ML-r2SCAN with HSE06's shift predicts that non-crystalline TeO2-SiO2-CaO-Al2O3 (molar ratio 49:40.8:8.2:2) (remark: a learned potential made the glass; this method failed a lab check) has a predicted Tauc gap of 3.9 eV.
ML-r2SCAN+rVV10 predicts that ZrSe3 monolayer/Y(10-10) has a unrelaxed work of separation of 5.2 J/m².
ML-r2SCAN with HSE06 band edges predicts that C replacing N (C_N) in MgGa2GeN4 [I-42m, #121] (in the growth regime where the defect forms most readily) (remark: further charges may be stable) has a formation energy with Fermi level in mid gap of 2.6 eV.
ML-r2SCAN+rVV10 gives LiMg6AlTeSe8 [Pca21, #29] a mean electron mass of 0.7 m_e.